According to ML-r2SCAN, SbSc2Te (P63/mmc) has an intrinsic resistivity at 300 K of 30.9 μΩ·cm.